crystal	theory	remark	work of separation [J/m²]
Pm-3m SmRh(110) on Cmc21 Sr2Nb2O7(010)	ML-r2SCAN+rVV10	this method failed a lab check	1.45
Bi12GeO20(110) covered by CaZrO3(001)	ML-r2SCAN+rVV10	this method failed a lab check	1.11
SrTl(110) covered by cubic GeTe(100)	ML-r2SCAN+rVV10	this method failed a lab check	1.12
SrTiN2(001) covered by CdCl2(0001)	ML-r2SCAN+rVV10	this method failed a lab check	0.38
Sb2TeSe2(0001) covered by Nd(0001)	ML-r2SCAN+rVV10	this method failed a lab check	2.12
CaPdF6(01-12) covered by TiGa3(101)	ML-r2SCAN+rVV10	this method failed a lab check	4.15
RbLaO2(0001) covered by FeAl3Si2(100)	ML-r2SCAN+rVV10	this method failed a lab check	0.38
TiW(100) [bcc (100)] covered by Cu(100)	ML-r2SCAN+rVV10	this method failed a lab check	3.58
I4/mmm MoSi2(101) on Pm-3m RuAl(110)	ML-r2SCAN+rVV10	this method failed a lab check	4.21
Ga2AsP(100) [zincblende (110)] covered by CdTe(110), coincidence cell 4	ML-r2SCAN+rVV10	this method failed a lab check	0.49
Cr3Si(100) covered by LaRh2(111)	ML-r2SCAN+rVV10	this method failed a lab check	3.63
CdTe(110) covered by BaMoO3(100)	ML-r2SCAN+rVV10	this method failed a lab check	0.63
I41/amd MoB(001) on Fd-3m CoAl2O4(100)	ML-r2SCAN+rVV10	this method failed a lab check	2.02
SrSiO3(11-1) covered by TiN(100)	ML-r2SCAN+rVV10	this method failed a lab check	0.70
Pmmn RuB2(110) on Pnma Ir2Si(010)	ML-r2SCAN+rVV10	this method failed a lab check	4.11
SiSe2(010) covered by trigonal La2O3(0001)	ML-r2SCAN+rVV10	this method failed a lab check	0.29